Estimated by a model fitted to DFT

wurtzite GaN (P63mc), Fe on Ga's site next to interstitial vanadium (V, which isn't a vacancy)
functional: surrogate HSE06
remark: shallow levels aren't counted
transition level above valence band (+2/+1): 1.88 eV

monoclinic gallium sesquioxide, Mo incorporated on the Ga sublattice neighboring the Mn interstitial
functional: ML-predicted HSE06
remark: shallow levels aren't counted
transition level above valence band (+4/+3): 1.56 eV

α-quartz silicon(IV) oxide, Sn incorporated on the Si sublattice neighboring the vanadium interstitial
functional: ML-predicted HSE06
remark: shallow levels aren't counted
transition level above valence band (+2/+1): 2.54 eV

wurtzite zinc monoxide (P6_3mc, hexagonal), Al incorporated on the Zn sublattice neighboring the C interstitial
functional: estimated HSE06
remark: shallow levels aren't counted
transition level above valence band (+3/+2): 0.52 eV

alpha-Al2O3 (R-3c), O on Al's site next to interstitial Li
functional: ML-HSE06
remark: shallow levels aren't counted
transition level above valence band (+2/+1): 2.54 eV

tetragonal strontium titanium trioxide (I4/mcm, tetragonal), P incorporated on the Ti sublattice neighboring Y incorporated on the Ti sublattice
functional: surrogate HSE06
remark: shallow levels aren't counted
transition level above valence band (0/-2): 3.34 eV

ordered Hf0.5Zr0.5O2 (Pc, monoclinic), Ag incorporated on the Zr sublattice neighboring Ge incorporated on the Zr sublattice, an ordered alloy
functional: surrogate HSE06
remark: shallow levels aren't counted
transition level above valence band (+1/0): 0.58 eV

wurtzite BeO (P63mc), Sr on Be's site next to interstitial Cu
functional: ML-predicted HSE06
remark: shallow levels aren't counted
transition level above valence band (+2/+1): 2.95 eV

monoclinic hafnium(IV) oxide, Lu incorporated on the Hf sublattice neighboring a Hf vacancy defect
functional: surrogate HSE06
remark: shallow levels aren't counted
transition level above valence band (-1/-3): 2.18 eV

diamond cubic elemental silicon, H interstitial neighboring the Ni interstitial
functional: estimated HSE06
remark: shallow levels aren't counted
transition level above valence band (+1/-1): 0.63 eV

2H-tungsten(IV) sulfide (P6_3/mmc, hexagonal), Be incorporated on the W sublattice neighboring O incorporated on the S sublattice
functional: surrogate HSE06
remark: shallow levels aren't counted
transition level above valence band (-2/-3): 1.13 eV

beta-trisilicon tetranitride, Cd incorporated on the Si sublattice neighboring antisite Si on the N sublattice
functional: ML-predicted HSE06
remark: shallow levels aren't counted
transition level above valence band (+1/0): 2.43 eV